Estimated by a model fitted to DFT

Task: estimate the estimated r2SCAN+rVV10 result for cubic LaNi2(100) covered by hexagonal ZrNi3(10-10).
Answer: interface separation energy 3.57 J/m2

Q: What does estimated r2SCAN+rVV10 give for R-3m RbDyS2(10-11) on I-42d MgSiAs2(110)?
A: The interface separation energy is 0.61 J/m2.

Q: What does estimated r2SCAN+rVV10 give for hexagonal Ta3AlC2(0001) covered by cubic lutetium monosulfide (100)?
A: The interface separation energy is 2.39 J/m2.

Task: estimate the estimated r2SCAN+rVV10 result for rhombohedral KLaO2(10-14) covered by body-centered cubic lithium(100) (remark: this method failed a lab check: work of separation).
Answer: interface separation energy 0.65 J/m2

Task: estimate the estimated r2SCAN+rVV10 result for rhombohedral thorium(IV) nitride (0001) covered by trigonal SrZn2P2(0001).
Answer: interface separation energy 1.88 J/m2

Q: What does estimated r2SCAN+rVV10 give for trigonal gallium phosphate (0001) covered by cubic ScPt(111) (remark: this method failed a lab check: work of separation)?
A: The interface separation energy is 3.12 J/m2.

Task: estimate the estimated r2SCAN+rVV10 result for cubic barium sulfide (100) covered by tetragonal potassium tetrafluoroaluminate (001).
Answer: interface separation energy 0.22 J/m2

Q: What does estimated r2SCAN+rVV10 give for orthorhombic BaPd(010) covered by tantalum nitride (11-20) (P-62m)?
A: The interface separation energy is 1.6 J/m2.